Machine-learning estimates, not calculations

ML-r²SCAN+rVV10 predicts that cubic Ni(100) deposited on hexagonal Ti5Si3(10-10) has a work of separation of 5.4 J/m².

ML-r²SCAN+rVV10 gives orthorhombic ZnSb(010) deposited on cubic LiAlSi(110) a work of separation of 1.23 J/m².

ML-r²SCAN+rVV10 gives cubic V3Sb(110) deposited on rhombohedral RbHoO2(10-14) (remark: this method failed a lab check: work of separation) a work of separation of 1.95 J/m².

ML-r²SCAN+rVV10 predicts that SiC(10−10) (4H type) with a Mg(0001) overlayer (remark: this method failed its lab check) has a work of separation of 2.4 J/m².

ML-r²SCAN+rVV10 gives orthorhombic MoP2(111) deposited on rhombohedral MoB2(10-14) a work of separation of 2.75 J/m².

ML-r²SCAN+rVV10 gives cubic Ag(100) deposited on cubic VIr3(100) a work of separation of 3.65 J/m².

ML-r²SCAN+rVV10 predicts that trigonal PtSe2(0001) deposited on tetragonal Dy2O2Te(101) (remark: this method failed a lab check: work of separation) has a work of separation of 0.59 J/m².

ML-r²SCAN+rVV10 gives cubic Co2MnSn(100) deposited on cubic InAs(100) (remark: this method failed a lab check: work of separation) a work of separation of 2.9 J/m².

ML-r²SCAN+rVV10 gives anti-CdI2-structured Nb2C(01−11) with an Al(001) overlayer (remark: this method has passed no lab check, and failed one on pairs that react) a work of separation of 3.16 J/m².

ML-r²SCAN+rVV10 predicts that trigonal Co2AlSi2(11-20) deposited on hexagonal NbAu2(10-10) has a work of separation of 4.1 J/m².

ML-r²SCAN+rVV10 predicts that cubic Ta(100) deposited on tetragonal V3S(110) has a work of separation of 3.98 J/m².

ML-r²SCAN+rVV10 gives hexagonal VB2(10-11) deposited on monoclinic As2Se3(010) (remark: this method failed a lab check: work of separation) a work of separation of 0.53 J/m².

ML-r²SCAN+rVV10 gives HfO2(010) [Pbca] deposited on orthorhombic GeAsSe(001) a work of separation of 0.49 J/m².

ML-r²SCAN+rVV10 gives Fm-3m Pt(100) on Pnma Sr3SiO(010) (remark: this method failed a lab check: work of separation) a work of separation of 2.28 J/m².

ML-r²SCAN+rVV10 predicts that tetragonal Ba3SiO5(001) deposited on rhombohedral RbHoO2(10-14) has a work of separation of 0.95 J/m².

ML-r²SCAN+rVV10 gives cubic YPt2(111) deposited on monoclinic TaSb2(10-1) a work of separation of 2.38 J/m².

ML-r²SCAN+rVV10 gives Fm-3m PbSe(100) on Pa-3 MgSe2(100) a work of separation of 0.71 J/m².

ML-r²SCAN+rVV10 predicts that rock salt-structured HfN(110) with a Mo(110) overlayer (remark: this method has passed no lab check, and failed one on pairs that react) has a work of separation of 4.18 J/m².

ML-r²SCAN+rVV10 predicts that cubic KMgF3(100) deposited on tetragonal Ba3TiS5(001) has a work of separation of 0.61 J/m².

ML-r²SCAN+rVV10 gives hexagonal NbN(10-10) deposited on cubic BaSe(100) (remark: this method failed a lab check: work of separation) a work of separation of 0.73 J/m².

ML-r²SCAN+rVV10 predicts that tetragonal BaCu2O2(001) deposited on tetragonal HfO2(001) has a work of separation of 1.02 J/m².

ML-r²SCAN+rVV10 gives orthorhombic Pt2Ge3(100) deposited on rhombohedral GaGeTe(0001) (remark: this method failed a lab check: work of separation) a work of separation of 0.69 J/m².

ML-r²SCAN+rVV10 predicts that cubic ZrO2(111) deposited on rhombohedral KDyS2(10-14) has a work of separation of 0.63 J/m².

ML-r²SCAN+rVV10 gives cubic BaMoO3(110) deposited on W(111) [Im-3m] a work of separation of 2.34 J/m².

ML-r²SCAN+rVV10 gives cubic ZrRh3(111) deposited on cubic ThTe(110) a work of separation of 3.13 J/m².

ML-r²SCAN+rVV10 predicts that tetragonal IrO2(110) deposited on cubic TbAs(100) has a work of separation of 2.66 J/m².

ML-r²SCAN+rVV10 gives P63/mmc Mg(0001) on Fm-3m PtIn2(111) a work of separation of 1.37 J/m².

ML-r²SCAN+rVV10 predicts that cubic BeTe(110) deposited on tetragonal CaHBr(001) has a work of separation of 0.18 J/m².

ML-r²SCAN+rVV10 gives Fm-3m Al(110) on Pm-3m Pd3Sn(110) a work of separation of 4.48 J/m².

ML-r²SCAN+rVV10 gives Re(0001) on Al-ended Ti3AlC2(0001) (312 MAX structure) (remark: this method has passed no lab check, and failed one on pairs that react) a work of separation of 4.16 J/m².

ML-r²SCAN+rVV10 gives Pm-3m LuMg(100) on P63/mmc MoTe2(0001) (remark: this method failed a lab check: work of separation) a work of separation of 1.39 J/m².

ML-r²SCAN+rVV10 predicts that cubic GaAs(110) deposited on cubic GaP(100) has a work of separation of 0.84 J/m².